Approximate values from a learned model (not simulated directly).

With ML-r2SCAN+U, we obtain for the (001) surface of HCo(SeO4)2 [C2/m] a valence band maximum below the vacuum level of 8.0 eV.